Values estimated by a neural network for known or invented materials

1. Bi<sub>6</sub>MoO<sub>12</sub> (P2<sub>1</sub>, monoclinic), calcium replacing molybdenum: an ML model of the study of a defect (r2SCAN, against HSE06's band edges) (remark: further charges may be stable) E<sub>f</sub>(defect) at E<sub>F</sub> = (E<sub>V</sub> + E<sub>C</sub>)/2 for the most favorable chemical potentials 2.18 eV
2. SrSc<sub>2</sub>S<sub>4</sub> (Pnma, orthorhombic), antimony replacing sulfur, at the defect's most favorable μ limit: ML-r2SCAN with HSE06 band edges (remark: further charges may be stable) formation energy (E<sub>F</sub> = E<sub>g</sub>/2) 1.82 eV
3. CaSiP<sub>2</sub> (P4<sub>1</sub>2<sub>1</sub>2, tetragonal), magnesium replacing silicon: an ML model of the study of a defect (r2SCAN, against HSE06's band edges) (remark: further charges may be stable) E<sub>f</sub>(defect) at E<sub>F</sub> = (E<sub>V</sub> + E<sub>C</sub>)/2 for the most favorable chemical potentials 1.73 eV
4. KLi4NbO5 (P-1), Mo on Nb's site, in the growth that favours it most: ML-r2SCAN with HSE06 band edges (remark: further charges may be stable) formation energy (E<sub>F</sub> = E<sub>g</sub>/2) -0.68 eV
5. C5H3AgN6 (No. 14), V_{Ag} center, in the growth that favours it most: ML-r2SCAN with HSE06 band edges (remark: further charges may be stable) formation energy (E<sub>F</sub> = E<sub>g</sub>/2) 0.58 eV
6. LiV<sub>3</sub>O<sub>8</sub> (C2/c, monoclinic), vanadium on the lithium site, at the defect's most favorable μ limit: ML-r2SCAN with HSE06 band edges (remark: further charges may be stable) formation energy (E<sub>F</sub> = E<sub>g</sub>/2) -1.28 eV
7. Sc2TeSe2 (Immm), F on Te's site, in the growth that favours it most: ML-r2SCAN+rVV10 with HSE06 band edges (remark: further charges may be stable) formation energy (E<sub>F</sub> = E<sub>g</sub>/2) 1.09 eV
8. Mg2InPN4 (Pmn21), interstitial Zn, in the growth that favours it most: ML-r2SCAN with HSE06 band edges (remark: further charges may be stable) formation energy (E<sub>F</sub> = E<sub>g</sub>/2) 3.39 eV